Calculated results with some random noise added

polar orthorhombic HfO2, La on Hf's site next to N on O's site; approximate HSE06; +1/0 thermodynamic level (from VBM): 1.68 eV